Learned estimates of DFT results for known or invented materials:

an ML model of a learned potential run on melt-quenched amorphous Ge0.11As0.23Se0.66 finished: density = 4.1 g/cm³
an ML model of a learned potential run on a-Ga0.73Ge0.27 finished: density = 4.8 g/cm³